Machine-learning estimates, not calculations

fcc nickel(111)/hexagonal BaAgP(10-10) junction / ML-predicted r2SCAN+rVV10 (remark: this method failed a lab check: work of separation) / work per unit area to separate the interface into two free surfaces: 1.9 J/m^2